Machine-learning estimates, not calculations

We ran surrogate HSE06 on a vacant Si site beside Se in place of one Si atom in 4H-SiC and found that its binding energy for all-neutral constituents is 3.15 eV. When the 1NN complex of substitutional B on the Ga site with Cl on the O sublattice in beta-Ga2O3 (space group C2/m) is calculated with estimated HSE06, the complex binding energy, B_Ga(0) + Cl_O(+1) → B_Ga–Cl_O(+1) is 0.84 eV.